Estimated by a model fitted to DFT

crystal, method, remark, work of separation [J/m²]
CuPd(110) on ReB2(10−10) (rhenium diboride structure), surrogate r²SCAN+rVV10, "this method has passed no lab check, and failed one on pairs that react", 4.27
Ni(111)/Nb2C(01−11) interface, surrogate r²SCAN+rVV10, "this method has passed no lab check, and failed one on pairs that react", 4.02
V3Si(110) on top of BaHBr(001), surrogate r²SCAN+rVV10, this method failed a lab check: work of separation, 0.64
Ru(10-10) on top of ZnGa2O4(100), surrogate r²SCAN+rVV10, this method failed a lab check: work of separation, 2.18
Na(110) on MgF2(110) (rutile structure), surrogate r²SCAN+rVV10, this method failed a lab check: a work of adhesion's change between two substrates, 0.5
ScRh3(111) on top of InSe(0001) [P-6m2], surrogate r²SCAN+rVV10, this method failed a lab check: work of separation, 1.24
NaMgF3(001) on top of GdGaO3(100), surrogate r²SCAN+rVV10, -, 2.28
MoGe2(100) on top of Ti3O(0001), surrogate r²SCAN+rVV10, -, 4.05